non-crystalline 72.9ZnO·22.9SnO$_{2}$·4.2Al$_{2}$O$_{3}$ by ML-r2SCAN+rVV10 (remark: a learned potential made the glass) -> formation energy -1.76 eV per atom
a-Mo$_{70}$Ga$_{3}$Co$_{2}$B$_{25}$ by ML-r2SCAN (remark: a learned potential made the glass) -> formation energy 0.05 eV per atom
non-crystalline Ge$_{53}$Se$_{47}$ by ML-r2SCAN+rVV10 (remark: a learned potential made the glass) -> formation energy -0.09 eV per atom
a-Cu$_{44}$Zr$_{16}$Mo$_{9}$B$_{31}$ by ML-r2SCAN (remark: a learned potential made the glass) -> formation energy -0.14 eV per atom
amorphous Ta54Lu28Sb18 oxide by ML-r2SCAN+rVV10 (remark: a learned potential made the glass) -> formation energy -2.99 eV per atom
non-crystalline 53.1SnO$_{2}$·23.5In$_{2}$O$_{3}$·12.3CaO·11.1SiO$_{2}$ by ML-r2SCAN+rVV10 (remark: a learned potential made the glass) -> formation energy -2.00 eV per atom
non-crystalline Si$_{0.66}$Al$_{0.34}$O$_{1.67}$N$_{0.107}$ by ML-r2SCAN+rVV10 (remark: a learned potential made the glass) -> formation energy -2.87 eV per atom
non-crystalline 53.8SiO$_{2}$·19.3B$_{2}$O$_{3}$·18.6Al$_{2}$O$_{3}$·8.3ZnO by ML-r2SCAN+rVV10 (remark: a learned potential made the glass) -> formation energy -2.83 eV per atom
amorphous Si82C18 at 2.298 g/cm³ by ML-r2SCAN+rVV10 (remark: a learned potential made the glass) -> formation energy 0.31 eV per atom
a-Fe$_{41}$Co$_{34}$P$_{25}$ by ML-r2SCAN (remark: a learned potential made the glass) -> formation energy -0.17 eV per atom
non-crystalline Ge$_{32}$As$_{32}$Sb$_{36}$ by ML-r2SCAN+rVV10 (remark: a learned potential made the glass) -> formation energy 0.13 eV per atom
a-Zr$_{82}$Nb$_{18}$ by ML-r2SCAN (remark: a learned potential made the glass) -> formation energy 0.16 eV per atom
amorphous Zr85Hf11Si4 oxide by ML-r2SCAN+rVV10 (remark: a learned potential made the glass) -> formation energy -3.65 eV per atom
non-crystalline Al$_{59}$B$_{9}$P$_{32}$ by ML-r2SCAN (remark: a learned potential made the glass) -> formation energy -0.26 eV per atom
amorphous Al38Te62 by ML-r2SCAN+rVV10 (remark: a learned potential made the glass) -> formation energy -0.36 eV per atom
amorphous Y52Ta44Ge4 oxide by ML-r2SCAN+rVV10 (remark: a learned potential made the glass) -> formation energy -3.44 eV per atom